Surrogate-model predictions

formula, space group, system, method, migration barrier [eV]
ordered crystalline IGZO, -, "Si interstitial migration, 2+ charge state", ML-predicted r2SCAN meta-GGA, 1.37
orthorhombic disilicon dinitride oxide, -, "Au interstitial migration, neutral charge state", ML-estimated r2SCAN meta-GGA, 0.52
zinc-blende indium phosphide, -, "Cd interstitial migration, 2+ charge state", surrogate HSE06 hybrid DFT, 0.84
CoSi2, Fm-3m, "Ni migration by the vacancy mechanism, fluorite-type, on Co's site, paired with a vacancy of Co", surrogate r2SCAN meta-GGA, 2.6
GaAs, F-43m, "Cu migration by the interstitial mechanism, zinc-blende, charge +2", ML-r2SCAN meta-GGA, 0.36
zinc-blende boron nitride, -, "vacancy-assisted diffusion of substitutional Be on B sites, 4- charge state", surrogate HSE06 hybrid DFT, 2.99
zinc-blende ZnS, -, "vacancy-assisted diffusion of substitutional Se on S sites, neutral charge state", estimated r2SCAN meta-GGA, 2.69
MoS2, P63/mmc, "vanadium migration by the interstitial mechanism, bulk 2H, charge +1", ML-estimated r2SCAN meta-GGA, 1.21
zinc-blende ZnSe, -, "Ni interstitial migration, 2+ charge state", ML-estimated r2SCAN meta-GGA, 0.51
θ-alumina, -, "Mo interstitial migration, 3+ charge state", ML-r2SCAN meta-GGA, 1.6
zinc-blende boron arsenide, -, "Ti interstitial migration, 2+ charge state", ML-predicted r2SCAN meta-GGA, 2.51
wurtzite beryllium oxide, -, "vacancy-assisted diffusion of substitutional Cl on O sites, 1+ charge state", estimated HSE06 hybrid DFT, 5.13
zinc-blende aluminum arsenide, -, "Sn interstitial migration, 2- charge state", estimated r2SCAN meta-GGA, 1.19
MgO, Fm-3m, "Cd migration by the interstitial mechanism, rock-salt, charge +2", ML-predicted r2SCAN meta-GGA, 0.99
monoclinic hafnium oxide, -, "Ni interstitial migration, 3+ charge state", estimated HSE06 hybrid DFT, 3.57
rock-salt titanium nitride, -, vacancy-assisted diffusion of substitutional K on N sites, ML-estimated r2SCAN meta-GGA, 3.44
monoclinic zirconia, -, "Ni interstitial migration, 1+ charge state", ML-estimated HSE06 hybrid DFT, 2.36
WSe2, P63/mmc, "Re migration by the interstitial mechanism, bulk 2H, charge +2", estimated r2SCAN meta-GGA, 1.38
SnO, P4/nmm, "Lu migration by the interstitial mechanism, tetragonal, charge +3", surrogate HSE06 hybrid DFT, 1.11
fluorite-type calcium fluoride, -, "vacancy-assisted diffusion of substitutional Ta on Ca sites, 1+ charge state", estimated r2SCAN meta-GGA, 3.02
orthorhombic yttrium fluoride, -, "I interstitial migration, 1+ charge state", estimated r2SCAN meta-GGA, 0.97
diamond-cubic silicon, -, "Sc interstitial migration, 3+ charge state", surrogate r2SCAN meta-GGA, 1.44
GeO2, P42/mnm, "B migration by the interstitial mechanism, rutile, charge +1", ML-predicted r2SCAN meta-GGA, 1.32
C, Fd-3m, "As migration by the interstitial mechanism, diamond-cubic, charge +1", ML-HSE06 hybrid DFT, 4.03